Estimated by a model fitted to DFT

- sapphire (aluminium oxide), Na–C complex (Naᵢ–C_O): ML-estimated HSE06 hybrid DFT binding energy (> 0 is attractive) for Fermi level at the conduction band minimum 0.89 eV
- monoclinic HfO2 (space group P21/c), Mg on Hf's site next to interstitial Mn: ML-estimated HSE06 hybrid DFT binding energy (> 0 is attractive) for Fermi level at the conduction band minimum 0.01 eV
- α-quartz SiO2 (space group P3221), Nb on Si's site next to interstitial N: surrogate HSE06 hybrid DFT binding energy (> 0 is attractive) for Nb_Si• + Nᵢ• -> (Nb_Si-Nᵢ)•• -0.86 eV
- rhombohedral lanthanum aluminum oxide, Zr–Si complex (Zr_La–Si_O): ML-predicted HSE06 hybrid DFT binding energy (> 0 is attractive) for Si_O•••• + Zr_La• -> (Si_O-Zr_La)••••• 0.51 eV